SrLa3Re2As4Au2 (space group Cmmm, #65) by ML-DFT-r2SCAN → free-carrier plasma frequency 2.32 eV
Rh2AgSi2 (space group I4/mmm) by ML-DFT-r2SCAN → free-carrier plasma frequency 4.98 eV